Crystal; Space group; Case; Theory; Remark; Result
Al1 Ge1 Sb1 Sn1(11-20); R3m; from the bulk band edges; ML-HSE; -; valence band maximum below the vacuum level 4.71 eV
Cs1 Ge3 Pt4; P4/mmm; -; ML-r²SCAN+rVV10; -; rigidity modulus 25.3 GPa
Al3 Ca1 La1 O7; Cmm2; -; ML-r²SCAN; -; static εr 12.0
Hf–Ca metallic glass (61 at.% Hf and 39 at.% Ca, 3.042 g/cm3); -; -; ML-r²SCAN+rVV10; a learned potential made the glass; Young's modulus of elasticity 71 GPa